Estimates, from a fitted model

For each compound: ML-estimated melting point [K]; ML-estimated energy of formation [eV/atom]; ML-estimated thermal conductivity [W/(m K)]
Rb$_3$BiBr$_6$ | 812, -1.48, 0.36
EuBeSiTe$_4$ | 1103, -0.78, 1.2
K$_3$La$_3$Fe$_2$S$_8$ | 1430, -1.77, 1.5
LuMg2 | 1151, -0.09, 25
SbSr | 1483, -1.07, 1.8
Ce$_{26}$Ru$_8$Rh$_9$ | 1036, -0.56, 1.0
Zr3Co5 | 1617, -0.36, 11
CaMg | 990, -0.11, 77